| compound | symmetry | theory | remark | result |
|---|---|---|---|---|
| amorphous Ta2O5-SiO2-HfO2 (30.3 mol% SiO2 and 18.2 mol% HfO2, balance Ta2O5) | - | ML-r²SCAN+rVV10 | a learned potential made the glass | density 6.63 g/cm³ |
| Sr3SbI2Cl | Pm | ML-HSE06 | - | estimated band gap 1.94 eV |